{"compound": "In4 Mn1 Si6 Te2 Zr3", "space_group": "P2", "method": "ML-r2SCAN+rVV10", "G-modulus [GPa]": 48.2}
{"compound": "a-HfO2/Pt3Ir interface", "method": "ML-DFT-r2SCAN", "remark": "a learned potential made the glass; this method failed a lab check", "EWF [eV]": 5.05}
{"compound": "Cd1 Hg1 O8 Sb2", "space_group": "C2/m", "method": "ML-r2SCAN+rVV10", "effective mass of holes [m_e]": 2.25}
{"compound": "Ir4Si3", "space_group": "I-43d", "system": "Ir migration by the vacancy mechanism, path: the easiest", "method": "ML-r2SCAN on a learned potential's paths", "migration barrier Em [eV]": 2.08}
{"compound": "Ba2 Ni5 Si4", "space_group": "I-4m2", "method": "ML-DFT-r2SCAN", "formation energy per atom [eV per atom]": -0.50}
{"compound": "(20-1) B2 Fe1 Na1 O6 surface", "space_group": "C2/c", "system": "from the bulk band edges", "method": "ML-DFT-r2SCAN", "ionization potential (IP) [eV]": 7.30}
{"compound": "AgAl2", "space_group": "I4/mmm", "method": "ML-DFT-r2SCAN", "free-carrier plasma frequency [eV]": 8.25}
{"compound": "cubic CaS (100) on a monoclinic As2S3 (010) substrate", "method": "ML-r2SCAN+rVV10 with HSE06 band edges", "valence band offset ΔEv (positive if lower in As2S3) [eV]": 0.67}
{"compound": "Pd2 Rh1 Th1", "space_group": "P4/mmm", "system": "Rh/Th site exchange, charge: 0", "method": "ML-DFT-r2SCAN", "site-exchange energy for two neighboring atoms [eV]": 3.50}
{"compound": "largely disordered Rh3Y on amorphous Al2O3 with 7 O/nm² between them", "method": "ML-DFT-r2SCAN", "remark": "a learned potential made the glass", "work of separation W_sep without relaxation [J m⁻²]": 3.35}
{"compound": "Cr1 Mn3 O6", "space_group": "R-3", "system": "T/K = 300", "method": "ML-r2SCAN+U", "isotopically pure κph [W/(m K)]": 7.3}
{"compound": "C13H15ClFTa5Re", "space_group": "P-1", "method": "ML-r2SCAN+rVV10", "effective mass of holes [m_e]": 9.7}
{"compound": "AgNb0.75Sb0.25O3/LaScO3 on SrTiO3(001)", "method": "an ML model of a dielectric-dependent hybrid with spin–orbit coupling", "remark": "this method failed a lab check", "valence band offset ΔEv (positive if lower in LaScO3) [eV]": 0.59}
{"compound": "Li4Pt3Zn2", "space_group": "Cccm", "system": "(101) surface", "method": "ML-DFT-r2SCAN", "specific surface energy [J m⁻²]": 1.03}
{"compound": "O5 Rb1 Sb1 V1", "space_group": "P212121", "method": "ML-r2SCAN+U", "average electron effective mass [m_e]": 9.6}
{"compound": "Cl9 Cs1 Th2", "space_group": "P42/nnm", "system": "T/K = 300", "method": "ML-r2SCAN+rVV10", "isotopically pure κph [W/(m K)]": 0.78}
{"compound": "C7H5BrN2S", "space_group": "P-1", "method": "ML-r2SCAN+rVV10", "predicted bandgap [eV]": 2.74}
{"compound": "Cs3Sc4Cl12", "space_group": "Im-3", "method": "ML-r2SCAN+rVV10", "predicted bandgap [eV]": 0.00}
{"compound": "cubic ScAl3 (100) on top of tetragonal AlGaAs2 (100) [zincblende (110)]", "method": "ML-r2SCAN+rVV10 with HSE06 band edges", "remark": "this method failed a lab check", "barrier height ΦBn [eV]": 0.86}
{"compound": "Ca8 O15", "space_group": "C2/m", "method": "ML-DFT-HSE06", "predicted bandgap [eV]": 4.89}
{"compound": "Cl5 La3 O4 Ti1", "space_group": "Pnma", "method": "ML-DFT-r2SCAN", "average electron effective mass [m_e]": 8.7}
{"compound": "a-Zn0.47In0.29Ga0.2Sn0.04O1.285", "method": "ML-DFT-r2SCAN", "remark": "a learned potential made the glass", "static relative permittivity εr": 13.9}
{"compound": "Al6 F1 H1 Na8 O26 Si6", "space_group": "P1", "method": "ML-DFT-r2SCAN", "static dielectric constant ε0": 4.89}
{"compound": "Al2 Mg1 N4 Si1", "space_group": "I-42m", "system": "P at an interstitial site", "method": "an ML model of the study of a defect (r2SCAN, against HSE06's band edges)", "remark": "further charges may be stable", "defect formation energy at mid-gap under the most favorable growth conditions [eV]": 6.45}
{"compound": "Sr12La14Se33", "space_group": "P1", "method": "ML-PBE0", "formation energy per atom [eV per atom]": -2.23}
{"compound": "Sb-doped Ti at 550 K", "method": "ML-DFT-r2SCAN", "segregation free energy at grain boundaries (ΔF_seg) [eV]": -0.31}
{"compound": "Cr2 O12 Re2 Se2 Sr1", "space_group": "P-1", "method": "ML-DFT-r2SCAN", "average electron effective mass [m_e]": 9.7}
{"compound": "Al1 In2 N3", "space_group": "Cmc21", "method": "ML-HSE06 with spin-orbit coupling where it matters, averaged at 300 K, over all directions", "direction-averaged hole mass from HSE06 [m_e]": 1.46}
{"compound": "Ag14 Cu1 Mg1", "space_group": "Amm2", "system": "Cu_i migration, path: the easiest", "method": "ML-r2SCAN on a learned potential's paths", "migration barrier Em [eV]": 0.31}
{"compound": "(130) Au3 Rb1 Sr1 surface", "space_group": "Cmcm", "method": "ML-DFT-r2SCAN", "work function [eV]": 2.68}
{"compound": "Co1 Cu2 Ge1 Mg1 Te3", "space_group": "Cm", "system": "substitutional Tb impurity at the Ge site", "method": "ML-DFT-HSE06", "remark": "further charges may be stable; 4f levels left out", "(0/+1) CTL above the VBM [eV]": 0.30}
{"compound": "Sr-doped Cu at 400 K", "method": "ML-DFT-r2SCAN", "segregation free energy at grain boundaries (ΔF_seg) [eV]": -2.00}